Values estimated by a neural network:

NaI·2H$_{2}$O (No. 2) by ML-r²SCAN+rVV10 → m$_{h}$ 4.9 m0
Ga$_{2}$As$_{2}$HBr (No. 160) by ML-r²SCAN+rVV10 → m$_{h}$ 0.48 m0
bismuth magnesium tantalum oxide BiMg$_{2}$TaO$_{6}$ (No. 146) by ML-r2SCAN meta-GGA → m$_{h}$ 1.95 m0
C$_{12}$H$_{16}$B$_{2}$Ir (No. 14) by ML-r²SCAN+rVV10 → m$_{h}$ 8.4 m0
RuSnLaSrO$_{6}$ (No. 7) by ML-r²SCAN+U → m$_{h}$ 7.2 m0
MoY2O6 (Aea2) by ML-r2SCAN meta-GGA → m$_{h}$ 2.75 m0
barium neptunium copper oxide Ba$_{3}$NpCu$_{2}$O$_{6}$ (No. 8) by ML-r2SCAN meta-GGA → m$_{h}$ 14.7 m0
La2UO6 (Immm) by ML-r2SCAN meta-GGA → m$_{h}$ 2.08 m0